PdSnSe₄ (C2/m) / ML-r²SCAN+rVV10 / vt 1.94 km s⁻¹